# Approximate values from a learned model (not simulated directly)

F6Na2Pt (P42/mnm) (at 300 K) was studied in ML-DFT-r2SCAN, where its isotopically pure lattice thermal conductivity equals 1.97 W/(m K).

Within ML-DFT-HSE06, the (001) surface of La2Sc2PoTeS4 (Immm) (from the bulk band edges) is found to have an ionization potential of 5.82 eV.

amorphous Si54Ti27Al19 oxide was studied in ML-r2SCAN+rVV10 (remark: a learned potential made the glass), where its formation energy equals -3.07 eV/atom.

K2O8Se2Sr (R-3m) was studied in ML-GW (G0W0 from r2SCAN), where its estimated band gap equals 7.71 eV.

Sm3B5SO15 (P21/c) was studied in ML-DFT-r2SCAN, where its hole mass equals 11.2 m_e.

Ti2Ga3 on AlGaN2(0001) was studied in ML-r2SCAN with HSE06 band edges (remark: this method failed a lab check), where its electron barrier equals 1.22 eV.

C15H8F3BO2 (Cc) was studied in ML-r2SCAN+rVV10, where its hole mass equals 6.3 m_e.

the (331) CrFeRuSi surface (F-43m) (from the bulk band edges) was studied in ML-DFT-r2SCAN, where its ionization potential equals 4.20 eV.

an AlAs/InAlP (In content 12.5%) heterostructure, strained to GaSb (001) was studied in ML-HSE06+SOC (remark: this method failed a lab check), where its electron barrier from the first layer into the second equals -0.18 eV.

Within ML-BEEF-vdW, on RPBE's structures, the (100) BGaMn surface (Pmmn) is found to have an adsorption energy of H by BEEF-vdW of -0.23 eV.

Within ML-r2SCAN+rVV10, the (11-20) surface of InCrTe3 (R-3) is found to have an ionization potential of 5.17 eV.

amorphous Pb0.51Ba0.27Hf0.22O1.22 was studied in ML-r2SCAN+rVV10 (remark: a learned potential made the glass), where its formation energy equals -2.39 eV/atom.

Tl(0001) on Ta2Si(101) (CuAl2 structure) was studied in ML-r2SCAN+rVV10 (remark: this method failed a lab check), where its work of separation equals 1.86 J/m².

GaGd3NiS7 (P63) was studied in ML-r2SCAN and HSE06, where its static permittivity equals 15.2.

Within ML-r2SCAN with HSE06 band edges, Fe on Ti's site in La2Ti2SiO9 (C2/m) (in the growth that favours it most) (remark: further charges may be stable) is found to have a formation energy with Fermi level in mid gap of 0.55 eV.

Within ML-r2SCAN+rVV10 with HSE06 band edges, PbI2(0001) [P63mc] [4H polytype] contacted by SrSn(010) [Cmcm] (remark: this method failed a lab check) is found to have an electron barrier of -0.45 eV.